Estimates, from a fitted model

For each compound: ML-estimated band-gap energy [eV]; ML-estimated enthalpy of formation from the elements [eV/atom]; ML-estimated highest phonon frequency [cm⁻¹]; ML-estimated Debye temperature Θ_D [K]; ML-estimated coefficient of thermal conductivity [W/(cm K)]
Co<sub>0.84</sub>Sc<sub>1.16</sub>Se<sub>3</sub> 0.56 -1.23 268 260 0.0205
cubic Zn<sub>0.63</sub>Mn<sub>0.37</sub>Se (F-43m, cubic) 2.93 -0.84 229 238 0.0338
Cs<sub>2</sub>FeH<sub>12</sub>S<sub>2</sub>O<sub>13.58</sub>Al<sub>0.42</sub> 3.61 -1.42 3036 285 0.0108
S0.05W0.95O3 2.82 -2.14 1119 382 0.066
Ba4LaGe3BiSe13 1.63 -1.33 295 194 0.00419
Tb<sub>0.02</sub>Y<sub>2.98</sub>AlO<sub>6</sub> 6.24 -3.84 747 532 0.0447
PAg<sub>2</sub>CdSbS<sub>6</sub> 2.16 -0.36 523 197 0.00433
Sr<sub>2</sub>Ge<sub>4</sub>Cl<sub>2</sub>O<sub>9</sub> 4.79 -2.31 850 374 0.0305
Zn<sub>2</sub>YInTe<sub>5</sub> 1.21 -0.79 217 189 0.0105
PbGe6Te10 0.62 -0.17 256 156 0.0069
LiCuBO3 2.56 -2.03 1261 483 0.052
Cs2RbInCl6 4.88 -2.01 307 153 0.0060
K<sub>1.6</sub>Rb<sub>0.4</sub>Te 2.47 -1.22 114 147 0.0181
CeCuSe<sub>1.97</sub>S<sub>0.03</sub> 1.55 -1.49 215 240 0.0130
Bi(SmO<sub>2</sub>)<sub>3</sub> 3.12 -3.09 597 329 0.0136
AgInS<sub>1.05</sub>Se<sub>0.95</sub> 1.61 -0.49 318 184 0.0082